ML MoSi2N4/Ru(0001) | ML-r2SCAN+rVV10 | unrelaxed interfacial cleavage energy 0.50 J/m^2
monolayer ZrNCl on PdBi2 | ML-r2SCAN+rVV10 | unrelaxed interfacial cleavage energy 0.29 J/m^2